cubic YAlTe<sub>3</sub> (Pm-3m, no. 221), V<sub>Te</sub> migration, ion charge: -2, path: the easiest by ML-HSE06 on a learned potential's paths → activation barrier for hopping 0.68 eV
W4MnSi2 (P21), Mn migration by the interstitial mechanism, path: the easiest by ML-r2SCAN on a learned potential's paths → activation barrier for hopping 0.79 eV
orthorhombic CoTa<sub>2</sub>O<sub>6</sub> (Pbcn, no. 60), V<sub>O</sub> migration, ion charge: -2, path: the easiest by ML-r2SCAN+rVV10 on a learned potential's paths → activation barrier for hopping 1.17 eV
orthorhombic Li<sub>2</sub>SnS<sub>3</sub> (Cmc2<sub>1</sub>, no. 36), migration of the Li interstitial, ion charge: 1, path: the easiest by ML-HSE06 on a learned potential's paths → activation barrier for hopping 0.36 eV
tetragonal LaVO<sub>4</sub> (I4<sub>1</sub>/a, no. 88), Va<sub>La</sub> migration, ion charge: 3, path: the easiest by ML-r2SCAN on a learned potential's paths → activation barrier for hopping 2.54 eV
cubic InAs (F-43m, no. 216), V<sub>In</sub> migration, ion charge: 3, path: the easiest by ML-r2SCAN on a learned potential's paths → activation barrier for hopping 1.52 eV
ScRu4Ga3 (Pmmm), Ru migration by the vacancy mechanism, path: the easiest by ML-r2SCAN on a learned potential's paths → activation barrier for hopping 2.02 eV
triclinic MgRu<sub>2</sub>O<sub>8</sub> (P1, no. 1), V<sub>O</sub> migration, ion charge: -2, path: the easiest by ML-HSE06 on a learned potential's paths → activation barrier for hopping 0.69 eV
monoclinic Zr<sub>3</sub>Al<sub>2</sub>Ge<sub>4</sub> (C2/m, no. 12), V<sub>Ge</sub> migration, path: the easiest by ML-r2SCAN on a learned potential's paths → activation barrier for hopping 0.74 eV
Sr2Ta2O7 (P-1), Sr migration by the vacancy mechanism, charge: 2, path: the easiest by ML-HSE06 on a learned potential's paths → activation barrier for hopping 1.38 eV
monoclinic ZnV<sub>2</sub>Cl<sub>6</sub> (C2/m, no. 12), migration of the vanadium interstitial, ion charge: 2, path: the easiest by ML-HSE06 on a learned potential's paths → activation barrier for hopping 1.21 eV
cubic Zn<sub>3</sub>Cu (Pm-3m, no. 221), migration of the Zn interstitial, path: the easiest by ML-r2SCAN on a learned potential's paths → activation barrier for hopping 0.01 eV